Estimated by a model fitted to DFT

Within surrogate DFT-HSE06, In<sub>O</sub>-Zr<sub>Ga</sub> in monoclinic IGZO in P2/m (alloy in an ordered configuration) (remark: shallow levels aren't counted) is found to have a trap level E<sub>t</sub> − E<sub>v</sub> (4+/2+) of 1.41 eV.

S migration by the vacancy mechanism in BeO in P63mc (wurtzite, on O's site, paired with a vacancy of O, charge -2) was studied in ML-DFT-HSE06, where its migration barrier equals 5.67 eV.

Interstitial Cl next to interstitial Co in diamond cubic Si in Fd-3m was studied in ML-estimated DFT-HSE06, where its binding energy of the complex (energy cost of separating the pair) for Cl<sub>i</sub><sup>×</sup> + Co<sub>i</sub><sup>•</sup> ⇌ (Cl<sub>i</sub>-Co<sub>i</sub>)<sup>•</sup> equals 0.5 eV.

Ge<sub>Si</sub>-Zr<sub>Si</sub> in beta-silicon nitride was studied in ML-DFT-HSE06, where its binding energy of the complex (energy cost of separating the pair) for Ge<sub>Si</sub><sup>×</sup> + Zr<sub>Si</sub><sup>×</sup> ⇌ (Ge<sub>Si</sub>-Zr<sub>Si</sub>)<sup>×</sup> equals -0.05 eV.

Within surrogate DFT-HSE06, a vacancy of Hf next to interstitial Fe in HfO2 in Pca21 is found to have a binding energy of the complex (energy cost of separating the pair) for V<sub>Hf</sub>′′′′ + Fe<sub>i</sub><sup>••</sup> ⇌ (V<sub>Hf</sub>-Fe<sub>i</sub>)′′ of 3.8 eV.

Within ML-DFT-HSE06, Ge<sub>Ga</sub>-Ga<sub>i</sub> in gallium nitride (remark: shallow levels aren't counted) is found to have a trap level E<sub>t</sub> − E<sub>v</sub> (2+/0) of 2.9 eV.

H<sub>i</sub>-N<sub>i</sub> in A-type lanthanum oxide was studied in ML-DFT-HSE06, where its binding energy of the complex (energy cost of separating the pair) for neutral pair from neutral constituents equals 3.19 eV.

Within ML-DFT-HSE06, Lu on Mg's site next to a vacancy of Mg in MgO in Fm-3m (remark: shallow levels aren't counted) is found to have a trap level E<sub>t</sub> − E<sub>v</sub> (+/0) of 0.41 eV.